A fitted model's guesses for known or invented materials

rhombohedral Bi(01-12)/orthorhombic FeAs2(101) by ML-r²SCAN+rVV10 (remark: this method failed a lab check) => interfacial work of separation 1.21 J/m²
cubic ScAl3(111)/cubic SrO(100) by ML-r²SCAN+rVV10 (remark: this method failed a lab check) => interfacial work of separation 0.90 J/m²
rhombohedral Sb(0001)/cubic GaAs(100) by ML-r²SCAN+rVV10 (remark: this method failed a lab check) => interfacial work of separation 0.59 J/m²
Fm-3m CdF2(110) on P-6m2 WC(11-20) by ML-r²SCAN+rVV10 (remark: this method failed a lab check) => interfacial work of separation 2.32 J/m²
orthorhombic AlTaO4(010)/hexagonal MoTe2(0001) by ML-r²SCAN+rVV10 (remark: this method failed a lab check) => interfacial work of separation 0.42 J/m²
Pnma Ni2Si(001) on Fm-3m Cu(110) by ML-r²SCAN+rVV10 (remark: this method failed a lab check) => interfacial work of separation 3.65 J/m²
tetragonal Ti5Te4(100)/cubic CaS(100) by ML-r²SCAN+rVV10 (remark: this method failed a lab check) => interfacial work of separation 0.21 J/m²
tetragonal CdSiAs2(101)/tetragonal Ca4As2O(001) by ML-r²SCAN+rVV10 (remark: this method failed a lab check) => interfacial work of separation 0.70 J/m²
monoclinic As2Te3(001)/tetragonal NdOBr(001) by ML-r²SCAN+rVV10 (remark: this method failed a lab check) => interfacial work of separation 0.21 J/m²
rhombohedral TeO3(0001)/cubic Cu3NbSe4(100) by ML-r²SCAN+rVV10 (remark: this method failed a lab check) => interfacial work of separation 1.49 J/m²
I4/mmm Ba2SnO4(001) on P4/nmm BiOF(001) by ML-r²SCAN+rVV10 (remark: this method failed a lab check) => interfacial work of separation 0.62 J/m²
R-3m KLaTe2(10-14) on P6/mmm YB2(10-11) by ML-r²SCAN+rVV10 (remark: this method failed a lab check) => interfacial work of separation 0.98 J/m²
cubic ZnTe(110)/cubic LiZnN(110) by ML-r²SCAN+rVV10 (remark: this method failed a lab check) => interfacial work of separation 0.69 J/m²
P6/mmm HfB2(10-11) on P-4m2 AlInP2(112) [zincblende (110)] by ML-r²SCAN+rVV10 (remark: this method failed a lab check) => interfacial work of separation 1.91 J/m²
cubic LaSe(100)/monoclinic LaNbO4(110) by ML-r²SCAN+rVV10 (remark: this method failed a lab check) => interfacial work of separation 0.86 J/m²
orthorhombic BaMgF4(010)/cubic C(111), fit 2 by ML-r²SCAN+rVV10 (remark: this method failed a lab check) => interfacial work of separation 0.59 J/m²
P-4m2 CdZnTe2(112) [zincblende (110)] on F-43m ZnSe(110) by ML-r²SCAN+rVV10 (remark: this method failed a lab check) => interfacial work of separation 0.37 J/m²
P6422 TaSi2(10-10) on P63/mmc Ti2AlC(0001) by ML-r²SCAN+rVV10 (remark: this method failed a lab check) => interfacial work of separation 4.61 J/m²
trigonal Ta2N(10-10)/cubic Al(111) by ML-r²SCAN+rVV10 (remark: this method failed a lab check) => interfacial work of separation 3.27 J/m²
monoclinic LaTaO4(100)/cubic Ge(100) by ML-r²SCAN+rVV10 (remark: this method failed a lab check) => interfacial work of separation 0.92 J/m²
trigonal Ho2O2Se(0001)/tetragonal NdSF(001) by ML-r²SCAN+rVV10 (remark: this method failed a lab check) => interfacial work of separation 0.96 J/m²
P-3m1 MgBr2(0001) on F-43m BP(100) by ML-r²SCAN+rVV10 (remark: this method failed a lab check) => interfacial work of separation 0.22 J/m²
tetragonal MoSi2(001)/tetragonal AgAlSe2(110) by ML-r²SCAN+rVV10 (remark: this method failed a lab check) => interfacial work of separation 1.17 J/m²
hexagonal WN(0001)/tetragonal CuInS2(110) by ML-r²SCAN+rVV10 (remark: this method failed a lab check) => interfacial work of separation 2.91 J/m²
hexagonal YGa2(10-11)/cubic Si(100), fit 2 by ML-r²SCAN+rVV10 (remark: this method failed a lab check) => interfacial work of separation 2.04 J/m²
cubic Au(111)/orthorhombic AlInN2(010) [wurtzite (10-10)] by ML-r²SCAN+rVV10 (remark: this method failed a lab check) => interfacial work of separation 1.83 J/m²
orthorhombic V2MoO8(010)/orthorhombic PdF4(100) by ML-r²SCAN+rVV10 (remark: this method failed a lab check) => interfacial work of separation 1.14 J/m²
tetragonal CuAl2(211)/cubic HfB12(100) by ML-r²SCAN+rVV10 (remark: this method failed a lab check) => interfacial work of separation 2.97 J/m²
cubic Mo(111)/cubic ZnAl2S4(110) by ML-r²SCAN+rVV10 (remark: this method failed a lab check) => interfacial work of separation 2.00 J/m²
Fm-3m NbC(100) on Pnma Pt3Ge2(100) by ML-r²SCAN+rVV10 (remark: this method failed a lab check) => interfacial work of separation 2.35 J/m²
hexagonal Ti3AlC2(0001)/cubic ZrIr3(100) by ML-r²SCAN+rVV10 (remark: this method failed a lab check) => interfacial work of separation 6.28 J/m²
hexagonal Ti2GaC(0001)/hexagonal LaZn5(11-21) by ML-r²SCAN+rVV10 (remark: this method failed a lab check) => interfacial work of separation 3.46 J/m²